| compound | space group | functional | plasmonic quality factor −ε_1/ε_2 at 633 nm |
|---|---|---|---|
| Ca2Ir4CoSn3 intermetallic | P-4m2 | ML-DFT (r2SCAN) | 0.18 |
| Sr2Au4GaTa3 | P-4m2 | ML-DFT (r2SCAN) | 0.14 |
| Ti3NbZn2 intermetallic | P4/mmm | ML-DFT (r2SCAN) | 0.03 |
| Sc4MoRh5 | P4/mmm | ML-DFT (r2SCAN) | 0.36 |